Estimated by a model fitted to DFT

With ML-predicted r²SCAN+rVV10, we obtain for Ta$_4$AlC$_3$(0001) (P6$_3$/mmc) grown on Cu$_2$GeTe$_3$(101) (Imm2) an interface separation energy of 2.7 J m⁻². With ML-predicted r²SCAN+rVV10, we obtain for Zr$_2$Si(211) (I4/mcm) grown on TiTc(100) (Pm$\bar{3}$m) an interface separation energy of 5.1 J m⁻². With ML-predicted r²SCAN+rVV10, we obtain for Pm-3m LaZn(110) on Pm-3m TmTl(111) an interface separation energy of 1.9 J m⁻². Calculations on P63/mmc Sr(0001) on R-3m Bi4Se3(0001) with ML-predicted r²SCAN+rVV10 yield an interface separation energy of 1.6 J m⁻². With ML-predicted r²SCAN+rVV10, we obtain for V$_2$GaC(10$\bar{1}$0) (P6$_3$/mmc) grown on Nb$_3$Pt(110) (Pm$\bar{3}$n) an interface separation energy of 3.2 J m⁻². Calculations on Pm-3m YbIn(110) on F-43m BAs(110) with ML-predicted r²SCAN+rVV10 (remark: this method failed a lab check: work of separation) yield an interface separation energy of 1.8 J m⁻². With ML-predicted r²SCAN+rVV10, we obtain for Ba$_3$SnO(110) (Pm$\bar{3}$m) grown on Sr$_2$Ru$_3$O$_{10}$(10$\bar{1}$) (C2/m) an interface separation energy of 2.1 J m⁻². Calculations on TaNi$_2$(001) (I4/mmm) grown on Sc$_2$Si$_2$O$_7$(010) (C2/m) with ML-predicted r²SCAN+rVV10 (remark: this method failed a lab check: work of separation) yield an interface separation energy of 1.6 J m⁻². With ML-predicted r²SCAN+rVV10, we obtain for DyH$_2$(111) (Fm$\bar{3}$m) grown on KLaO$_2$(0001) (R$\bar{3}$m) (remark: this method failed a lab check: work of separation) an interface separation energy of 0.2 J m⁻². Calculations on SrN2O6 (110)/LaCrO3 (100) with ML-predicted r²SCAN+rVV10 yield an interface separation energy of 0.9 J m⁻². With ML-predicted r²SCAN+rVV10, we obtain for Zn(0001) (P6$_3$/mmc) grown on Nb$_4$O$_5$(201) (P4$_2$/nmc) an interface separation energy of 1.3 J m⁻². Calculations on a Zr(0001)/MoB$_2$(01$\bar{1}$2) stack with ML-predicted r²SCAN+rVV10 (remark: this method has passed no lab check, and failed one on pairs that react) yield a work of interfacial separation per unit area of 4.8 J m⁻².